PtZn/Al2O3 / ML-DFT-r2SCAN (remark: a learned potential made the glass; this method failed a lab check) / effective gate work function φm,eff 4.33 eV
GaIn/SiO2 / ML-DFT-r2SCAN (remark: a learned potential made the glass; this method failed a lab check) / effective gate work function φm,eff 4.04 eV
Mg3La/Al2O3, with 2 O/nm² at the interface / ML-DFT-r2SCAN (remark: a learned potential made the glass; this method failed a lab check) / effective gate work function φm,eff 3.28 eV
largely disordered PdHf/HfO2, with 2 O/nm² at the interface / ML-DFT-r2SCAN (remark: a learned potential made the glass; this method failed a lab check) / effective gate work function φm,eff 3.62 eV
Sc3Y/HfO2 / ML-DFT-r2SCAN (remark: a learned potential made the glass; this method failed a lab check) / effective gate work function φm,eff 3.34 eV
largely disordered IrTi/SiO2 / ML-DFT-r2SCAN (remark: a learned potential made the glass; this method failed a lab check) / effective gate work function φm,eff 3.98 eV
RuTa on amorphous HfO2 / ML-DFT-r2SCAN (remark: a learned potential made the glass; this method failed a lab check) / effective gate work function φm,eff 3.92 eV
Pt3C/ZrO2 / ML-DFT-r2SCAN (remark: a learned potential made the glass; this method failed a lab check) / effective gate work function φm,eff 4.80 eV
crystalline Mo3Nb on amorphous ZrO2 / ML-DFT-r2SCAN (remark: a learned potential made the glass; this method failed a lab check) / effective gate work function φm,eff 3.90 eV
CdBa/ZrO2 / ML-DFT-r2SCAN (remark: a learned potential made the glass; this method failed a lab check) / effective gate work function φm,eff 3.54 eV
Bi3Cu/SiO2 / ML-DFT-r2SCAN (remark: a learned potential made the glass; this method failed a lab check) / effective gate work function φm,eff 4.09 eV
Tc3W/Al2O3 / ML-DFT-r2SCAN (remark: a learned potential made the glass; this method failed a lab check) / effective gate work function φm,eff 4.17 eV
W3Cu/HfO2 / ML-DFT-r2SCAN (remark: a learned potential made the glass; this method failed a lab check) / effective gate work function φm,eff 3.93 eV
crystalline Nb3ScC4/HfO2 / ML-DFT-r2SCAN (remark: a learned potential made the glass; this method failed a lab check) / effective gate work function φm,eff 4.12 eV
largely disordered TiTl/ZrO2, with 4.5 O/nm² at the interface / ML-DFT-r2SCAN (remark: a learned potential made the glass; this method failed a lab check) / effective gate work function φm,eff 3.73 eV
crystalline Hf3V/Al2O3 / ML-DFT-r2SCAN (remark: a learned potential made the glass; this method failed a lab check) / effective gate work function φm,eff 3.58 eV
crystalline W3Ag/ZrO2, with 2 O/nm² at the interface / ML-DFT-r2SCAN (remark: a learned potential made the glass; this method failed a lab check) / effective gate work function φm,eff 4.09 eV
Ta3Mo/ZrO2 / ML-DFT-r2SCAN (remark: a learned potential made the glass; this method failed a lab check) / effective gate work function φm,eff 3.96 eV
OsSi/HfO2, with 4.5 O/nm² at the interface / ML-DFT-r2SCAN (remark: a learned potential made the glass; this method failed a lab check) / effective gate work function φm,eff 4.43 eV
Tc3Co/ZrO2 / ML-DFT-r2SCAN (remark: a learned potential made the glass; this method failed a lab check) / effective gate work function φm,eff 4.28 eV
crystalline Zr3WN4/Al2O3 / ML-DFT-r2SCAN (remark: a learned potential made the glass; this method failed a lab check) / effective gate work function φm,eff 4.51 eV
crystalline AuNb/ZrO2, with 7 O/nm² at the interface / ML-DFT-r2SCAN (remark: a learned potential made the glass; this method failed a lab check) / effective gate work function φm,eff 4.30 eV
Be3Nb/HfO2 / ML-DFT-r2SCAN (remark: a learned potential made the glass; this method failed a lab check) / effective gate work function φm,eff 3.63 eV